Compound & Space group & Case & Method & Remark & Result \\
\hline
Mg$_{3}$O$_{5}$Zn$_{2}$ & Pmmm & - & ML-r2SCAN meta-GGA & - & m$_{e}$* 0.32 m0 \\
Ag$_{2}$CoCu & Fm$\bar{3}$m & - & ML-DFT (PBEsol) & - & bulk modulus K 142 GPa \\
CaIn4Ag18Au12 & Cmcm & - & ML-r2SCAN meta-GGA & - & estimated energy gap 0.00 eV \\
silicon lanthanum oxynitride glass (La/(Si+La) = 0.27, N/(N+O) = 0.06) & - & - & an ML model of a learned potential & - & volumetric mass density 3.48 g/cm3 \\
two-layer Zr$_{2}$PS$_{2}$ slab & - & - & ML-r²SCAN+rVV10 & this method failed a lab check & work of separation 0.327 J m⁻² \\
ML ZrS$_{3}$/Au(110) & - & - & ML-r²SCAN+rVV10 & - & work of adhesion W$_{adh}$ for rigid separation 0.71 J m⁻² \\
B$_{2}$Mg$_{3}$N$_{4}$ & Cm & - & ML-r²SCANh & - & ε$_{s}$ 7.2 \\
(10$\bar{1}$3) Sc$_{3}$Se$_{2}$Si surface & P$\bar{3}$m1 & - & ML-r2SCAN meta-GGA & - & γ$_{surf}$ 0.79 J m⁻² \\
ScGa3N4 & Cm & Mg on Sc's site & ML-r²SCAN with HSE06 band edges & further charges may be stable & (0/-) CTL above the VBM 0.76 eV \\
YRh$_{5}$/O-terminated diamond(111) metal-semiconductor junction & - & - & ML-r²SCAN with HSE06 band edges & this method failed a lab check & n-SBH 4.11 eV \\
Cmc21 Sr2Nb2O7(010) on Fm-3m LiBr(110) & - & - & ML-r²SCAN+rVV10 with HSE06 band edges & - & valence band offset ΔE$_{v}$ (positive if lower in LiBr) -1.34 eV \\
Pm-3m RuAl(110) on P-4m2 AlInP2(100) [zincblende (110)] & - & - & ML-r²SCAN+rVV10 with HSE06 band edges & this method failed a lab check & n-SBH 0.85 eV \\
Ta2C on AlN(0001) & - & - & ML-r²SCAN with HSE06 band edges & this method failed a lab check & n-SBH 1.95 eV \\
F$_{4}$MgMn & Cmmm & - & ML-r²SCAN+U and HSE06 & - & high-frequency dielectric constant ε$_{∞}$ 2.07 \\
Nb2VPb2O7 & Immm & - & ML-r2SCAN meta-GGA & - & bulk modulus K 134 GPa \\
Ni(001) on Al-ended AlB2(10−14) (aluminium diboride structure) & - & - & ML-r²SCAN+rVV10 & this method failed a lab check & work of separation 3.90 J m⁻² \\